Estimates, from a fitted model

# ML-estimated volume per atom [Å^3]; ML-estimated formation energy [eV atom⁻¹]; ML-estimated bulk modulus [GPa]; ML-estimated thermal conductivity [W m⁻¹ K⁻¹]; ML-estimated Youngs modulus [GPa]
Co3P: 10.94 -0.40 200 3.55 205
Ba4TeO7: 17.10 -2.65 90 1.38 100
Na0.7Ag0.3I: 34.2 -1.11 17 0.422 18.4
VSe4O14: 14.17 -0.91 24 2.22 39.1
Nd4CaS6O: 21.7 -2.59 80 1.30 97
Ba4Tb2RuSbO12: 14.96 -2.85 140 2.16 182
Mn2.1Zn0.9SnN0.76: 14.30 -0.23 90 5.8 139
ErBr0.06Cl0.94O: 17.89 -3.45 55 3.73 74